Surrogate-model predictions

compound  functional  remark  separation work [J/m^2]
orthorhombic ZrGe₂ (021)/orthorhombic Cr₃C₂ (001) interface  ML-predicted r²SCAN+rVV10  -  3.3
Fm-3m TiC(100) on P63/mmc MoTe2(0001)  ML-predicted r²SCAN+rVV10  this method failed a lab check: work of separation  0.5